Estimates, from a fitted model

For each compound: ML-estimated band gap [electron volts]; ML-estimated formation energy [eV per atom]; ML-estimated highest phonon frequency [THz]
CsFeI1.74Cl1.26 2.67 -1.3 8.02
Sc0.02In2.065S3 2.06 -0.75 10.8
SrCoSO4 3.60 -2.1 32.5
Sr0.5Ta0.9Nb0.1O3 3.63 -3.2 27.9
Ag7P3FeS12 2.05 -0.34 16.3
Tb0.9Nd0.1CoO3 1.30 -2.6 20.5
Rb2CrMoO6 (P21/c) 1.99 -2.2 28.7
SnNb1.4Ta0.6PS10 1.63 -0.68 18.8
Er6PdPtS12 1.22 -1.8 11.1
K3Ga3Ge7O20 4.95 -2.1 28.1
orthorhombic RbCsO (Pnma, orthorhombic) 2.21 -1.2 8.49
BaZn(PdO3)2 1.53 -1.4 18.9
Hg3Te2F2 2.20 -0.8 8.80
BiSeCl 1.52 -0.67 6.81
NaSr2La0.92Gd0.08Ti4O12 3.35 -3.4 25.2
Tl4Mg(SiSe3)2 1.79 -0.62 14.0
H4Pb3N4Br4O4 3.32 -0.60 84.2
Li1.7Ag0.3Te 2.64 -1.0 10.3
KGeBiSe4 1.45 -0.60 8.46
ZnSe0.99Te0.01 2.63 -0.9 6.43
K3Li4Al7O14 6.88 -3.0 26.3
Ba2Cu2ZrSe5 1.13 -1.5 6.87
Fe0.6Mg0.38Mn0.02C0.9Ti0.1O3 2.78 -1.9 43.3
NiSc2O4 3.36 -3.1 20.7
KTe2Bi 0.58 -0.61 3.97
monoclinic EuNbTe4 (C2/c, monoclinic) 0.53 -0.9 6.83
Ge0.63Sn0.37Sb4Te7 0.37 -0.16 5.06
W0.4S0.6O2 3.34 -1.6 34.4
MgTiF6 6.00 -3.7 20.2
In8Te13.99Se1.01 0.93 -0.36 5.79
Zr0.9Ti0.1S3 1.81 -1.6 16.2
NdH0.9N0.1O 3.06 -2.5 37.0